Task: estimate the ML-r2SCAN+rVV10 shifted to the HSE06 gap result for Ge16H13BrP2O4S [P-1].
Answer: direct optical absorption coefficient α at λ = 589 nm 0.1 per μm